ML-HSE06 gives an yttrium atom occupying a sodium lattice site in NaPbB5O9 (P2_1/c) (remark: further charges may be stable) a (0/+1) donor level above the valence band of 4.84 eV.